# Approximate values from a learned model for known or invented materials (not calculations)

Crystal & Symmetry & Case & Functional & Ionization energy [eV] \\
\hline
monoclinic Ni$_{4}$O$_{5}$Zn & C2/m, no. 12 & (101) face, from the bulk band edges & ML-r2SCAN & 4.99 \\
monoclinic AuMgO$_{3}$Y & P2$_{1}$/c, no. 14 & (10$\bar{1}$) face, from the bulk band edges & ML-r2SCAN & 4.90 \\
tetragonal MgO$_{7}$Si$_{2}$Sr$_{2}$ & P$\bar{4}$2$_{1}$m, no. 113 & (100) face, from the bulk band edges & ML-HSE06 & 8.18 \\
monoclinic F$_{12}$RaSb$_{2}$ & C2, no. 5 & (021) face, from the bulk band edges & ML-r2SCAN & 10.82 \\
monoclinic Cd$_{2}$O$_{9}$Sr$_{6}$Zn & C2/c, no. 15 & (010) face, from the bulk band edges & ML-HSE06 & 4.48 \\
monoclinic C$_{6}$H$_{2}$Cl$_{3}$OBa & C2/c, no. 15 & (100) face, from the bulk band edges & ML-HSE06 & 6.24 \\
hexagonal I$_{3}$KNi & P6$_{3}$/mmc, no. 194 & (10$\bar{1}$0) face, from the bulk band edges & ML-HSE06 & 5.77 \\
triclinic Lu$_{2}$O$_{5}$Zr & P$\bar{1}$, no. 2 & ($\bar{1}$11) face, from the bulk band edges & ML-r2SCAN & 6.47 \\
rhombohedral CaO$_{2}$Zn & R$\bar{3}$m, no. 166 & (10$\bar{1}$4) face, from the bulk band edges & ML-HSE06 & 5.39 \\
monoclinic ordered Ba$_{0.25}$Sr$_{0.25}$Ca$_{0.5}$Se & P2/m, no. 10 & (111) face, from the bulk band edges & ML-HSE06 & 4.97 \\
tetragonal FSY & P4/nmm, no. 129 & (100) face, from the bulk band edges & ML-r2SCAN & 5.90 \\
cubic Cl$_{6}$PoTl$_{2}$ & Fm$\bar{3}$m, no. 225 & (111) face, from the bulk band edges & ML-HSE06 & 7.40 \\